A fitted model's guesses for materials that may not exist:

When the (01-11) surface plane of Al1 Bi1 Lu1 Te3 in No. 164 is calculated with ML-r2SCAN meta-GGA, the E_vac − EF is 4.42 eV.
We ran ML-HSE06 hybrid DFT on a-SiSrAlON (17.6 at.% Si, 15.1 at.% Sr, 9.2 at.% Al, 46.5 at.% O and 11.6 at.% N) (remark: a learned potential made the glass) and found that its estimated E_gap (incl. tail states) is 4.15 eV.
When the AuGa2/ZnO(000-1) interface is calculated with ML-r2SCAN meta-GGA, the areal energy density of the interface is 0.69 J/m².
When a hafnium substitutional on yttrium in Ba2 C2 F3 O6 Y1 in No. 60 is calculated with ML-HSE06 hybrid DFT (remark: further charges may be stable), the transition level ε(1-/0) measured from the VBM is 6.38 eV.
We ran ML-r2SCAN+rVV10 on Y4Si2TeSe in Cm and found that its modulus of elasticity in shear is 46.6 GPa.
When Br6 Tl2 W1 in No. 87 is calculated with ML-r2SCAN+U+rVV10, the formation energy from the elements is -0.79 eV per atom.
When the junction between Si and Si0.5Ge0.4375Sn0.0625, coherently strained to (001)-oriented Si is calculated with ML-HSE06 + SOC (remark: this method failed a lab check), the CBM of Si0.5Ge0.4375Sn0.0625 relative to Si is 0.14 eV.
When Al3 K1 Sb2 Te2 in No. 15 is calculated with ML-r2SCAN+rVV10, the formation energy from the elements is -0.53 eV per atom.
We ran ML-HSE06 + SOC on the junction between GaAsP (25% P) and InAsP (75% P), coherently strained to (001)-oriented InP (remark: this method failed a lab check) and found that its VBM of GaAs0.75P0.25 relative to InAs0.25P0.75 is 0.39 eV.
When Ba2 Bi4 Cd2 K1 Se3 in No. 26 is calculated with ML-HSE06 hybrid DFT, the estimated energy gap is 0.00 eV.
We ran ML-r2SCAN meta-GGA on the (112) surface plane of Co1 Mn1 Sn1 in No. 63 and found that its E_vac − EF is 4.32 eV.
When MgMoO4 in P-1 is calculated with ML-r2SCAN meta-GGA, the valence-band hole effective mass is 12.4 m_e.
When Ba3 Ga2 Te6 in No. 15 is calculated with ML-r2SCAN+rVV10, the valence-band hole effective mass is 0.73 m_e.
When the (011) surface plane of Er1 Na1 O12 P4 in No. 14 is calculated with ML-r2SCAN meta-GGA (remark: 4f levels left out), the ionization energy is 7.40 eV.
We ran ML-r2SCAN, from the Fermi surface on Au3 Bi1 Ga2 Nb4 Ta1 in No. 59 and found that its average plasma frequency ωp is 3.15 eV.
When As2 H2 Na1 O8 Y1 in No. 2 is calculated with ML-r2SCAN meta-GGA, the valence-band hole effective mass is 11.6 m_e.
When amorphous Si47Al34B10Fe9 oxynitride with 45% N is calculated with ML-r2SCAN+rVV10 (remark: a learned potential made the glass), the mass density is 2.99 g/cm^3.
We ran ML-HSE06 hybrid DFT on the (100) surface of Y3GdO6 in Cmc21 (from the bulk band edges) and found that its ionization energy is 4.92 eV.
When the mercury vacancy in Ge2 Hg1 Te3 in No. 36 is calculated with ML-r2SCAN+rVV10 with HSE06 band edges (remark: further charges may be stable), the transition level ε(1-/0) measured from the VBM is 0.02 eV.
When CsAs3O8 in C2/c is calculated with ML-r2SCAN, without spin-orbit coupling, over all directions, the average electron effective mass is 0.49 m_e.
We ran ML-r2SCAN meta-GGA on Cu2 Sr3 in No. 148 and found that its plasma energy is 2.27 eV.
We ran ML-r2SCAN+rVV10 with HSE06 band edges on Fd-3m Ag2MoO4(111) on R-3m MgAl2Se4(0001) and found that its VBM of Ag2MoO4 relative to MgAl2Se4 is 0.04 eV.
When CuAu(101) in contact with CaSnO3(001) is calculated with ML-r2SCAN+rVV10 with HSE06 band edges, the n-type Schottky barrier is 1.07 eV.
When a-Te-Ge-Se (34 at.% Ge and 4 at.% Se, balance Te) is calculated with ML-r2SCAN meta-GGA (remark: a learned potential made the glass), the ε(0) is 26.7.